Crystal  Space group  System  Functional  Remark  Result
Ca2Ti3O8  Cmmm  -  ML-r2SCAN  without LO-TO splitting  maximum zone-center phonon frequency (no LO-TO splitting) 771 cm-1
Sr2Au3Ga5  Ibam  neutral Sr vacancy, Sr-rich  ML-r2SCAN  -  formation energy 3.50 eV
crystalline Sc$_{3}$Cd gate electrode on a-HfO$_{2}$  -  -  ML-r2SCAN  a learned potential made the glass  unrelaxed work of adhesion 4.10 J m⁻²
AlN$_{4}$Ti$_{3}$  Cmmm  (010)-oriented surface  ML-RPBE  -  DFT-RPBE adsorption energy E$_{ads}$ of H 0.00 eV
Bi$_{2}$NpO$_{6}$  Pnnm  -  ML-r2SCAN  -  average electron effective mass 6.1 m_0
Hf$_{3}$O$_{7}$S$_{2}$Y$_{2}$  Cmc2$_{1}$  (100)-oriented surface  ML-r2SCAN  -  IP 6.76 eV
InAs/Al$_{0.1875}$Ga$_{0.8125}$As$_{0.125}$Sb$_{0.875}$, coherently strained to (001)-oriented Al$_{0.5}$Ga$_{0.5}$Sb  -  -  ML-HSE06 + spin-orbit coupling  this method failed a lab check  VBO (InAs − Al$_{0.1875}$Ga$_{0.8125}$As$_{0.125}$Sb$_{0.875}$) -0.46 eV
Si$_{0.15625}$Ge$_{0.75}$Sn$_{0.09375}$/Si, coherently strained to (001)-oriented GaAs  -  -  ML-HSE06 + spin-orbit coupling  this method failed a lab check  VBO (Si$_{0.15625}$Ge$_{0.75}$Sn$_{0.09375}$ − Si) 0.67 eV
non-crystalline Si–Y–Sr–O–N (20.3 at.% Si, 14.5 at.% Y, 6.6 at.% Sr, 38.1 at.% O and 20.5 at.% N)  -  -  an ML model of a learned potential  -  mass density 4.00 g/cm^3
melilite-type Ba$_{2}$CdGe$_{2}$O$_{7}$  -  Ga atom occupying a Ge lattice site ($\mathrm{Ga_{Ge}}$)  ML-HSE06  further charges may be stable  (+/0) defect level above the top of the valence band 0.79 eV
IrLiO$_{6}$Si$_{2}$  C2/c  (001)-oriented surface, from the bulk band edges  ML-r2SCAN  -  IP 6.00 eV
Ag$_{16}$AtCl$_{4}$F$_{8}$I$_{3}$  P3m1  -  ML-HSE06  -  predicted energy band gap 1.33 eV
CoGaMnV  P$\bar{4}$3m  (221)-oriented surface  ML-r2SCAN  -  surface energy per unit area 2.31 J m⁻²
interface between Cu(111) and scheelite-structured BaWO$_{4}$(101)  -  -  ML-r²SCAN+rVV10 with HSE06 band edges  -  electron injection barrier 2.95 eV
Mo$_{4}$O$_{15}$Sc$_{2}$  P2$_{1}$/c  (010)-oriented surface, from the bulk band edges  ML-r2SCAN  -  IP 9.54 eV
Mg$_{6}$Nb$_{3}$Pd$_{8}$Sc  P$\bar{3}$m1  -  ML-r2SCAN  -  plasma frequency 3.91 eV
stack of two CdCa$_{2}$O$_{2}$Cl$_{2}$ monolayers  -  -  ML-r²SCAN+rVV10  this method failed a lab check  separation work 0.321 J m⁻²
non-crystalline La–Zr–Si–O (21.4 at.% La, 8.5 at.% Zr, 7 at.% Si and 63.1 at.% O)  -  -  ML-r²SCAN with HSE06's shift  a learned potential made the glass; this method failed a lab check  predicted optical band gap (Tauc) 5.43 eV
BiInNa$_{6}$  P$\bar{6}$m2  -  ML-r2SCAN  -  plasma frequency 1.99 eV
InGaSb (In fraction 0.4375)/In$_{0.125}$Al$_{0.875}$As$_{0.125}$Sb$_{0.875}$, coherently strained to (001)-oriented GaSb  -  -  ML-HSE06 + spin-orbit coupling  this method failed a lab check  CBO (In$_{0.125}$Al$_{0.875}$As$_{0.125}$Sb$_{0.875}$ − In$_{0.4375}$Ga$_{0.5625}$Sb) 0.57 eV
bilayer VO(OH)2  -  -  ML-r²SCAN+rVV10  this method failed a lab check  separation work 0.933 J m⁻²
AlPdTe$_{4}$  C2/m  Pd/Al site exchange, charge: 0  ML-r2SCAN  -  site-exchange energy for two neighboring atoms 0.80 eV
film of SiO$_{2}$(110) [I$\bar{4}$2d] on orthorhombic BaCu$_{2}$Se$_{2}$(001)  -  -  ML-r²SCAN+rVV10 with HSE06 band edges  -  VBO (SiO$_{2}$ − BaCu$_{2}$Se$_{2}$) -4.37 eV
Sb$_{3}$Sr  R$\bar{3}$m  -  ML-r²SCAN+rVV10  -  formation energy from the elements -0.53 eV/atom